Machine-learning estimates, not calculations

crystal; theory; remark; result
cubic GaN (110) covered by BaNb4O6 (100); estimated r²SCAN+rVV10; this method failed a lab check: work of separation; work of separation per unit area 2.1 J m-2
ThS2 (001) covered by TiAl (101); estimated r²SCAN+rVV10; this method failed a lab check: work of separation; work of separation per unit area 1.8 J m-2
P63/mmc Ti(10-10) on Fm-3m Ni(111); estimated r²SCAN+rVV10; -; work of separation per unit area 5.2 J m-2
Pnma PtGe(001) on Pm-3m NdCd(100); estimated r²SCAN+rVV10; -; work of separation per unit area 3.2 J m-2
Fm-3m Co2MnGa(110) on Pnma La2TiO5(001); estimated r²SCAN+rVV10; this method failed a lab check: work of separation; work of separation per unit area 1.9 J m-2
Pd4S (001) covered by WC (10-10); estimated r²SCAN+rVV10; -; work of separation per unit area 3.4 J m-2
R-3m SnSb2Te4(0001) on Fm-3m CaF2(111); estimated r²SCAN+rVV10; -; work of separation per unit area 0.2 J m-2
cubic C (111) covered by NiSi (001); estimated r²SCAN+rVV10; this method failed a lab check: work of separation; work of separation per unit area 4.2 J m-2
Fm-3m VN(100) on Pnma Ir2Si(001); estimated r²SCAN+rVV10; -; work of separation per unit area 2 J m-2
Na (110) deposited on Li-terminated γ-LiAlO2-structured LiAlO2 (101); estimated r²SCAN+rVV10; this method failed a lab check: a work of adhesion's change between two substrates; interface separation energy 0.4 J m-2
ilmenite-type CaSnO3 (01-12) covered by MgSiAs2 (100); estimated r²SCAN+rVV10; -; work of separation per unit area 1.7 J m-2
BaH2 (001) covered by Pt (110); estimated r²SCAN+rVV10; this method failed a lab check: work of separation; work of separation per unit area 2.5 J m-2
BAs (100) covered by rock-salt NbN (100); estimated r²SCAN+rVV10; this method failed a lab check: work of separation; work of separation per unit area 1.9 J m-2
Ni (100) covered by Ti3O (10-10); estimated r²SCAN+rVV10; -; work of separation per unit area 4.8 J m-2
RbO (011) covered by WC (11-20); estimated r²SCAN+rVV10; this method failed a lab check: work of separation; work of separation per unit area 0.5 J m-2
LaRhO3 (110) covered by ZrB2 (0001); estimated r²SCAN+rVV10; this method failed a lab check: work of separation; work of separation per unit area 4.7 J m-2
Li(110) on Al-ended Nb2AlC(0001) (211 MAX structure); estimated r²SCAN+rVV10; this method has passed no lab check, and failed one on pairs that react; interface separation energy 2.1 J m-2
AlN (11-20) covered by HfSi2 (010); estimated r²SCAN+rVV10; this method failed a lab check: work of separation; work of separation per unit area 3.5 J m-2
Tl2PtCl6 (110) covered by A15 W (110); estimated r²SCAN+rVV10; this method failed a lab check: work of separation; work of separation per unit area 2 J m-2
NiAl(110) on Ga-ended Ti2GaC(0001) (211 MAX structure); estimated r²SCAN+rVV10; this method has passed no lab check, and failed one on pairs that react; interface separation energy 2.8 J m-2
Ti9Se2 (010) covered by V3Si (100); estimated r²SCAN+rVV10; -; work of separation per unit area 3.2 J m-2
Nb4O5 (100) covered by ThNi2 (10-11); estimated r²SCAN+rVV10; -; work of separation per unit area 3 J m-2
Ba3Nb2O8 (01-12) covered by Cd (10-10); estimated r²SCAN+rVV10; this method failed a lab check: work of separation; work of separation per unit area 0.5 J m-2
ε-GaSe (0001) covered by RbNdO2 (0001); estimated r²SCAN+rVV10; -; work of separation per unit area 0.3 J m-2
R-3m Bi(0001) on Fm-3m Tl2PtCl6(111); estimated r²SCAN+rVV10; this method failed a lab check: work of separation; work of separation per unit area 0.4 J m-2
KDyS2 (10-14) covered by Sb2Se3 (101); estimated r²SCAN+rVV10; -; work of separation per unit area 0.4 J m-2
P4/nmm InBi(001) on Fm-3m HoTe(100); estimated r²SCAN+rVV10; -; work of separation per unit area 0.7 J m-2
I4/m Nb5Se4(110) on R-3m RbSmO2(10-11); estimated r²SCAN+rVV10; this method failed a lab check: work of separation; work of separation per unit area 0.8 J m-2
P63/mmc NiSb(10-11) on P-4m2 AlInAs2(100) [zincblende (110)]; estimated r²SCAN+rVV10; this method failed a lab check: work of separation; work of separation per unit area 1.5 J m-2
Pm-3m ThRh3(100) on Pm-3m CsBr(110); estimated r²SCAN+rVV10; this method failed a lab check: work of separation; work of separation per unit area 0.8 J m-2
AlAs (111)A covered by MgO2H2 (0001); estimated r²SCAN+rVV10; -; work of separation per unit area 0.4 J m-2
Fddd TiSi2(111) on Fm-3m PtIn2(111); estimated r²SCAN+rVV10; -; work of separation per unit area 1.7 J m-2